Within ML-r2SCAN+rVV10, La$_{47}$Li$_{23}$Te$_{30}$ glass (remark: a learned potential made the glass) is found to have a volumetric mass density of 5.50 g/cm^3. the KNb$_{0.75}$Ta$_{0.25}$O$_3$/Na$_{0.5}$K$_{0.5}$NbO$_3$ interface, pseudomorphic on Ca$_{0.5}$Pb$_{0.5}$Zr$_{0.5}$Sn$_{0.5}$O$_3$(001) was studied in an ML model of a dielectric-dependent hybrid+SOC (remark: this method failed a lab check), where its valence band lineup (KTa$_{0.25}$Nb$_{0.75}$O$_3$ measured from K$_{0.5}$Na$_{0.5}$NbO$_3$) equals -0.02 eV.